Surrogate-model predictions

Formula & Theory & Remark & Result \\
\hline
Sr(001) bonded to Ti-terminated Ti$_{2}$GaC(0001) & ML-estimated r2SCAN+rVV10 & this method has passed no lab check, and failed one on pairs that react & reversible work per unit area to separate the interface into two free surfaces 1.67 J m-2 \\
Ti$_{8}$C$_{5}$(01-12)/YCu$_{5}$(0001) interface & ML-estimated r2SCAN+rVV10 & - & work per unit area to separate the interface into two free surfaces 2.76 J m-2 \\
Pd$_{4}$S(100)/Ru$_{4}$Si$_{3}$(010) interface & ML-estimated r2SCAN+rVV10 & - & work per unit area to separate the interface into two free surfaces 3.65 J m-2 \\
SrSn$_{2}$As$_{2}$(0001)/PtSn(10-10) interface & ML-estimated r2SCAN+rVV10 & - & work per unit area to separate the interface into two free surfaces 0.77 J m-2 \\
I41/amd Sn(110) on Immm V3B4(112) & ML-estimated r2SCAN+rVV10 & - & work per unit area to separate the interface into two free surfaces 2.07 J m-2 \\
Y$_{2}$C$_{3}$(110)/FePt(101) interface & ML-estimated r2SCAN+rVV10 & - & work per unit area to separate the interface into two free surfaces 2.39 J m-2 \\
P4/mmm FePt(001) on P4/nmm BiOBr(001) & ML-estimated r2SCAN+rVV10 & this method failed a lab check: work of separation & work per unit area to separate the interface into two free surfaces 0.78 J m-2 \\
P-6m2 WN(10-10) on F-43m SiC(110) & ML-estimated r2SCAN+rVV10 & this method failed a lab check: work of separation & work per unit area to separate the interface into two free surfaces 1.9 J m-2 \\
NdCd(100)/Yb(100) interface & ML-estimated r2SCAN+rVV10 & - & work per unit area to separate the interface into two free surfaces 1.98 J m-2 \\
K$_{2}$HgO$_{2}$(001)/MgSe(100) interface & ML-estimated r2SCAN+rVV10 & - & work per unit area to separate the interface into two free surfaces 0.4 J m-2 \\
Be(0001) on ZnO(10−10) (wurtzite structure) & ML-estimated r2SCAN+rVV10 & this method failed a lab check: a work of adhesion's change between two substrates & reversible work per unit area to separate the interface into two free surfaces 1.75 J m-2 \\
hexagonal C(0001)/RbCaF$_{3}$(100) interface & ML-estimated r2SCAN+rVV10 & this method failed a lab check: work of separation & work per unit area to separate the interface into two free surfaces 0.21 J m-2 \\
Im-3m Mo(111) on Fm-3m TaC(100) & ML-estimated r2SCAN+rVV10 & - & work per unit area to separate the interface into two free surfaces 3.1 J m-2 \\
CuInSe$_{2}$(101)/HfSiO$_{4}$(100) interface & ML-estimated r2SCAN+rVV10 & - & work per unit area to separate the interface into two free surfaces 0.37 J m-2 \\
Hf$_{3}$AlN(001)/Nb(110) interface & ML-estimated r2SCAN+rVV10 & - & work per unit area to separate the interface into two free surfaces 3.64 J m-2 \\
Nb(100)/CaF$_{2}$(111) interface & ML-estimated r2SCAN+rVV10 & this method failed a lab check: work of separation & work per unit area to separate the interface into two free surfaces 0.91 J m-2 \\